{"compound": "BPS4", "space_group": "I222", "system": "Zr on B's site", "method": "ML-hybrid DFT (HSE06)", "remark": "further charges may be stable", "(0/-1) acceptor level above the valence band [eV]": 2.6}
{"compound": "Ca2V2O7", "space_group": "C2/m", "system": "Si on V's site", "method": "ML-hybrid DFT (HSE06)", "remark": "further charges may be stable", "(0/-1) acceptor level above the valence band [eV]": 1.4}
{"compound": "TaNbO5", "space_group": "P-1", "system": "Vac(Ta)", "method": "ML-r2SCAN with HSE06 band edges", "remark": "further charges may be stable", "(0/-1) acceptor level above the valence band [eV]": 1.7}
{"compound": "AgGeSbO5", "space_group": "C2/c", "system": "Si(Sb)", "method": "ML-r2SCAN with HSE06 band edges", "remark": "further charges may be stable", "(0/-1) acceptor level above the valence band [eV]": 1.2}